ML-DFT-r2SCAN gives amorphous SiO2/HfO2 with an oxide layer of 75% Tl and 25% Al (remark: a learned potential made the glass; this method failed a lab check; the HfO2 is largely crystalline) a threshold voltage shift of -1.035 V. an ML model of a learned potential gives a-Si₀.₆₁Al₀.₃₄Y₀.₀₅O₀.₉₀₂N₀.₆₀₂ a mass density (ρ) of 2.93 g/cm³.